Values estimated by a neural network for possibly hypothetical materials (not simulated directly):

compound	method	specific interfacial energy [J/m^2]
TaC–GaSb(100) interface	ML-DFT-r2SCAN	1.58
IrGe–InAlP$_2$(110) interface	ML-DFT-r2SCAN	0.76
Mo$_3$Os–Si(100) interface	ML-DFT-r2SCAN	0.79
Pt2Ga3 on β-Ga2O3(100)	ML-DFT-r2SCAN	1.27
TiAl$_3$–AlN(000$\bar{1}$) interface	ML-DFT-r2SCAN	1.80
ScAs on O-terminated diamond(111)	ML-DFT-r2SCAN	-5.25
ZrC–AlSb(001) interface	ML-DFT-r2SCAN	0.87
RhGa on Ge(001)	ML-DFT-r2SCAN	0.83
PtAl$_2$–ZnTe(110) interface	ML-DFT-r2SCAN	0.94
RuGa–Ga$_2$AsP(110) interface	ML-DFT-r2SCAN	0.80
TiSi–3C-SiC(110) interface	ML-DFT-r2SCAN	2.48
ScNi$_2$Ga–β-Ga$_2$O$_3$(010) interface	ML-DFT-r2SCAN	-0.41
YNi$_3$–ZnSe(001) interface	ML-DFT-r2SCAN	-0.58
RhSi–CdZnTe$_2$(001) interface	ML-DFT-r2SCAN	1.30
Zn–InGaAs$_2$(110) interface	ML-DFT-r2SCAN	0.58
Mg–AlGaN$_2$(0001) interface	ML-DFT-r2SCAN	-0.12
Gd$_3$Si$_5$–Ge(100) interface	ML-DFT-r2SCAN	0.09
YB$_{12}$–3C-SiC(110) interface	ML-DFT-r2SCAN	2.41
Pt7Cu on GaAs(110)	ML-DFT-r2SCAN	-0.15
Pd$_2$B–InP(110) interface	ML-DFT-r2SCAN	0.42
Re–diamond(100) interface	ML-DFT-r2SCAN	4.23
ScB12 on Ga2AsSb(110)	ML-DFT-r2SCAN	1.49
NbPtSi on AlSb(110)	ML-DFT-r2SCAN	0.86
IrGa–H-terminated diamond(100) interface	ML-DFT-r2SCAN	1.20